Machine-learning estimates for possibly hypothetical materials:

formula  symmetry  case  functional  remark  result
WAl in contact with Al2O3  -  -  ML-r2SCAN meta-GGA  a learned potential made the glass  unrelaxed work of separation 1.72 J/m²
As in Cu at 800 K  -  -  ML-r2SCAN meta-GGA  -  free energy of segregation to grain boundaries -0.58 eV
P (elemental phosphorus)  Cmce  manganese dissolved at low concentration  ML-r²SCAN+rVV10  -  heat of solution from its element 0.64 eV
PtNi7B16  Imm2  -  ML-r2SCAN meta-GGA  -  bulk modulus 254 GPa